This document contains no calculations or measurements, only machine-learned estimates of what each named method would give. Some random noise has been added.

If ML-estimated r2SCAN is used for the CuAu(101)/ZrO2(001) (tetragonal zirconia structure) stack with H impurities at 1.2e15 cm⁻² between the layers (remark: not checked against measurements), the resulting relaxed separation work (lower of the values for leaving the impurity on the film or on the substrate) is 0.13 J/m2.
Applied to Pd(001) on rutile-type RuO2(101) with an amount of B equivalent to 0.90 ML trapped beneath the film (remark: not checked against measurements), ML-estimated r2SCAN gives the relaxed film-substrate work of separation as about 2.7 J/m2.
ML-estimated r2SCAN+rVV10 separation energy per unit area (after relaxation, impurity kept on the side that minimizes the energy) for Bi(0001) on MgB-ended MgB2(10-14) (aluminium diboride structure) with 1.2e15 atoms/cm² of C between them (remark: this method has passed no lab check, and failed one on pairs that react): 0.51 J/m².
At the ML-estimated r2SCAN+rVV10 level, the interfacial work of separation (both surfaces relaxed, impurity retained by the one that binds it more strongly) for an interface holding Si at a dose of 3.0e14 cm^-2 between Tl(0001) and rutile-type MgF2(101) (remark: this method failed a lab check: a work of adhesion's change between two substrates) is about 0.3 J/m2.
If ML-estimated r2SCAN is used for Cr(110) on orthorhombic perovskite-type LaScO3(100) with Cr at an areal density of 2.2 nm^-2 where the two meet (remark: not checked against measurements), the resulting relaxed separation energy per unit area is 1.43 J/m2.
With exchange and correlation described by ML-estimated r2SCAN+rVV10, the film-substrate work of separation (including relaxation, with the impurity remaining on the surface where it is more stable) for TiN(001)/TaN-ended ε-Fe2N-type Ta2N(-12-11) with C at 9.8 atoms per nm² between film and substrate (remark: this method has passed no lab check, and failed one on pairs that react) is about 0.65 J/m2.
Our ML-estimated r2SCAN estimate of the relaxed adhesion energy (work per area to split the interface, minimized over which surface keeps the impurity) for Ir(001) in contact with ZrO2-ended BaZrO3(001) (cubic perovskite structure) across an interface containing 1.1e15 atoms/cm² of Al (remark: not checked against measurements) is 1.22 J/m2.
Density functional theory with ML-estimated r2SCAN puts the relaxed work of separation for the Ta(110)/Sr-ended orthorhombic perovskite-type SrHfO3(101) stack with 6.0e14 atoms/cm² of Si between the layers (remark: not checked against measurements) at 1.1 J/m².
When the interface between In(101) and tungsten carbide-type TaN(10-10) containing C at an areal density of 2.4 nm^-2 (remark: not checked against measurements) is treated with ML-estimated r2SCAN, the work of adhesion (energy per area to part the interface into relaxed surfaces, leaving the impurity where the energy is lower) is 0.8 J/m².
The entry for the Al(111)/HfO2(101) (tetragonal zirconia structure) interface after the addition of O at 0.71 monolayer coverage (remark: this method failed a lab check: a work of adhesion's change between two substrates) records the ML-estimated r2SCAN+rVV10 work of separation as about 1.9 J/m².
